Machine-learning estimates, not calculations

- polar orthorhombic HfO2, interstitially diffusing In [+1]: surrogate r2SCAN migration barrier 1.66 eV